Surrogate-model predictions (not calculations).

When Co₃La (space group Fm-3m) is calculated with ML-r²SCAN, the α_V/3 at 300 K is 17 10⁻⁶/K.

When Rh3CuGe6 (space group I4/mmm) is calculated with ML-r2SCAN, quasi-harmonic to first order, the r2SCAN-calculated average linear thermal expansivity at T = 300 K is 13 10⁻⁶/K.

When Pd₅C₃Bi (space group P312) is calculated with ML-r2SCAN, quasi-harmonic to first order, the r2SCAN-calculated average linear thermal expansivity at T = 300 K is 10 10⁻⁶/K.

When In₂C (space group P-1) is calculated with ML-r²SCAN, the α_V/3 at 300 K is 14 10⁻⁶/K.

We ran ML-r2SCAN, quasi-harmonic to first order on CdBe₂Se₃ (space group Cmc2₁) and found that its r2SCAN-calculated average linear thermal expansivity at T = 300 K is 8 10⁻⁶/K.

When HfMg₆V₂ (space group C2/m) is calculated with ML-r²SCAN, the α_V/3 at 300 K is 16 10⁻⁶/K.

We ran ML-r2SCAN+rVV10 on GeS₂ (space group I-42d) and found that its α_V/3 at 300 K is 10 10⁻⁶/K.

We ran ML-r²SCAN on Te₈OS₇ (space group Fm-3m) and found that its α_V/3 at 300 K is 20 10⁻⁶/K.

We ran ML-r²SCAN on Ba₂As₅O₉ (space group P4/mmm) and found that its α_V/3 at 300 K is 16 10⁻⁶/K.

We ran ML-r2SCAN, quasi-harmonic to first order on Na₆ZnSi₃Pt₆O₂₄ (space group P-1) and found that its r2SCAN-calculated average linear thermal expansivity at T = 300 K is 9 10⁻⁶/K.

When HfNb3Zn8 (space group P3m1) is calculated with ML-r²SCAN, the α_V/3 at 300 K is 11 10⁻⁶/K.

When HfNb3C4 (space group Pm-3m) is calculated with ML-r2SCAN, quasi-harmonic to first order, the r2SCAN-calculated average linear thermal expansivity at T = 300 K is 6 10⁻⁶/K.

When Ca4La4MgSi8Ru3 (space group I-4m2) is calculated with ML-r2SCAN, quasi-harmonic to first order, the r2SCAN-calculated average linear thermal expansivity at T = 300 K is 11 10⁻⁶/K.

When Mg₂Pt₃O₈ (space group R-3m) is calculated with ML-r2SCAN, quasi-harmonic to first order, the r2SCAN-calculated average linear thermal expansivity at T = 300 K is 6 10⁻⁶/K.

We ran ML-r2SCAN, quasi-harmonic to first order on Y₂ZrN₃ (space group I4/mmm) and found that its r2SCAN-calculated average linear thermal expansivity at T = 300 K is 8 10⁻⁶/K.

We ran ML-r2SCAN, quasi-harmonic to first order on Zn2Fe2Sb (space group I41/amd) and found that its r2SCAN-calculated average linear thermal expansivity at T = 300 K is 16 10⁻⁶/K.

We ran ML-r2SCAN+rVV10, quasi-harmonic to first order on Y₂In₃Sb₃Se₃S₃ (space group P-3m1) and found that its r2SCAN-calculated average linear thermal expansivity at T = 300 K is 9 10⁻⁶/K.

When Mn₃Cr₃Ge₂ (space group Pm-3n) is calculated with ML-r²SCAN, the α_V/3 at 300 K is 18 10⁻⁶/K.

When CdGa₄As₄Se (space group I4₁/amd) is calculated with ML-r2SCAN, quasi-harmonic to first order, the r2SCAN-calculated average linear thermal expansivity at T = 300 K is 7 10⁻⁶/K.

We ran ML-r2SCAN, quasi-harmonic to first order on ordered ZrSn₀.₁₂₅Ge₀.₈₇₅ (space group P-1) and found that its r2SCAN-calculated average linear thermal expansivity at T = 300 K is 9 10⁻⁶/K.

When CoNiB (space group P4/mbm) is calculated with ML-r2SCAN, quasi-harmonic to first order, the r2SCAN-calculated average linear thermal expansivity at T = 300 K is 10 10⁻⁶/K.

When Ce3CuSi2 (space group Pnma) is calculated with ML-r2SCAN, quasi-harmonic to first order, the r2SCAN-calculated average linear thermal expansivity at T = 300 K is 11 10⁻⁶/K.

We ran ML-r2SCAN+rVV10, quasi-harmonic to first order on Ba2Tl2O2Te3 (space group C2/m) and found that its r2SCAN-calculated average linear thermal expansivity at T = 300 K is 18 10⁻⁶/K.

When Ba2SiO4 (space group P21/c) is calculated with ML-r2SCAN, quasi-harmonic to first order, the r2SCAN-calculated average linear thermal expansivity at T = 300 K is 13 10⁻⁶/K.